To the reader: each result here is what a machine-learned model estimates the named functional would give, not a calculation or measurement. Some random noise has been added.

As for the nearest-neighbour configuration of W at an interstitial site and Bi at a site normally held by Zn in ZnTe, the pair binding strength (energy by which the neutral pair lies below its separate neutral constituents) with ML-HSE06 comes out at 1.1 eV.
The ML-HSE06 result for the defect-pair binding energy (all species neutral, positive for attraction) of a single P atom replacing W next to O at a site normally held by S in bulk 2H-WS2 is 0.26 eV.
ML-HSE06 defect-defect binding energy for one Pd atom in an interstitial position immediately neighbouring the Ni interstitial in GaAs (F-43m) (remark: all defects neutral): about 0.59 eV.
The short answer is that the ML-HSE06 neutral-pair binding energy for monolayer WSe2 with S substituting for Se sitting right next to an added S atom on top of the layer is 0.42 eV.
If you need the pairwise binding energy for an interstitial Ti atom and Sc on the Ga sublattice in adjacent positions in the wurtzite GaN lattice (remark: all defects neutral), ML-HSE06 gives 1.24 eV.
For the neutral-pair binding energy of the Mo_Ga substitutional defect in the first coordination shell of a single Ba atom replacing Ga in InGaAs2, ML-HSE06 yields 0.7 eV.
We report the ML-HSE06 binding energy (separated minus paired, all defects neutral) for an extra Sc atom between lattice sites and H occupying one O site side by side in Si2N2O as 1.8 eV.
Within ML-HSE06, the pair stabilization energy (energy saved by combining two neutral defects into a neutral complex) for one Ta atom adsorbed on the sheet and H occupying one S site on neighbouring sites in monolayer MoS2 comes to about 1.3 eV.
What does ML-HSE06 give for the neutral-pair binding energy (positive when the pair is more stable than its separate neutral parts) of Hf at an interstitial site and an empty Te lattice site on neighbouring sites in CdTe? about 2.0 eV.
In this work, the binding energy (neutral pair relative to its separate neutral parts, positive if bound) for one Fe atom in place of a host Zn atom in the first coordination shell of Ba at a site normally held by Zn in ZnSe at the ML-HSE06 level is about 1.1 eV.
In ML-HSE06, the pair stabilization energy (energy saved by combining two neutral defects into a neutral complex) associated with the product of one Cl atom in an interstitial position falling into an empty Al lattice site in AlAs (F-43m) is 2.3 eV.
When substitutional Al on the Cd site and a single As atom replacing Cd side by side in zinc-blende CdTe is treated with ML-HSE06, the neutral complex binding energy is 0.59 eV.
